Learned estimates of DFT results for real and hypothetical materials.

(001)-oriented C26H26O2N10S14 surface in P-1, triclinic by ML-r2SCAN+rVV10 => E_vac − E_VBM 4.94 eV
(001)-oriented TaCuNa2Se4 surface in P-42m, tetragonal by ML-r2SCAN => E_vac − E_VBM 4.30 eV